Estimated by a model fitted to DFT

Formula	Space group	Case	Theory	Result
α-Al₂O₃	R3̄c, No. 167	nearest-neighbor F_O–Sn_Al pair	ML-predicted hybrid DFT (HSE06)	association energy (energy cost of separating the pair) for (F_O-Sn_Al)[4−] formed from F_O[−] + Sn_Al[−] + 2 e⁻ 2.16 eV
polar orthorhombic HfO₂	Pca2₁, No. 29	nearest-neighbor Cd_Hf–La_Hf pair	estimated hybrid DFT (HSE06)	association energy (energy cost of separating the pair) for (Cd_Hf-La_Hf)[3−] formed from Cd_Hf[2−] + La_Hf[−] -0.16 eV
ordered Hf₀.₅Zr₀.₅O₂	Pc, No. 7	nearest-neighbor O_Hf–Y_Hf pair, an ordered alloy	surrogate hybrid DFT (HSE06)	association energy (energy cost of separating the pair) for EF = Ev + Eg/2 0.48 eV